TiSiO3 (C2/m, #12) / ML-r2SCAN+U / predicted E_gap: 0.95 eV
Cs3TlAu4Ge4Se12 (P4cc), (100) surface / ML-r2SCAN / surface energy γ: 0.15 J m⁻²
BaRh6SiAs3 (P-6m2, #187) / ML-r2SCAN / shear modulus G: 71 GPa
a-La0.64Si0.23Sc0.13O0.96N0.43 / an ML model of a learned potential / mass per unit volume: 5.35 g/cm3
cubic MgRh2O4(100)/monoclinic ZrO2(111) junction / ML-r2SCAN+rVV10 (remark: this method failed a lab check) / interfacial work of separation: 2.34 J m⁻²
Na5S3O2 (I4/mcm), (301) surface, from the bulk band edges / ML-HSE06 / ionization energy: 3.92 eV
TiB2 contact on InGaAs2(110) / ML-r2SCAN / energy per unit interface area: 2.16 J m⁻²
a-GeO2-ZnO-Bi2O3 (molar ratio 72.2:24.7:3.1) / ML-r2SCAN+rVV10 (remark: a learned potential made the glass) / Young's modulus E: 59 GPa
a-Se39Ge27Te21As13 / ML-r2SCAN+rVV10 (remark: a learned potential made the glass) / density (d): 4.68 g/cm3
GeY2Ir (Pnma, #62) / ML-r2SCAN / intraband plasma frequency: 2.10 eV
Co(0001) on CaF2(111) (fluorite structure) / ML-r2SCAN+rVV10 with HSE06 band edges / Schottky barrier to the conduction band: 3.79 eV
Zr6NbIn (Pm-3, #200) / ML-r2SCAN / predicted E_gap: 0.00 eV
Nb(110)/LiTaO3(11−20) (lithium niobate type) / ML-r2SCAN+rVV10 with HSE06 band edges / Schottky barrier to the conduction band: 1.04 eV
CdF2 (Pa-3) / ML-r2SCAN / static dielectric constant ε_0: 9.8
K2NaMnO4 (Fddd, #70) / ML-r2SCAN+U / predicted E_gap: 2.38 eV
Cs2LiScI6 (P-3m1, #164) / ML-HSE06 / electronic part of the relative permittivity (ε_el): 3.63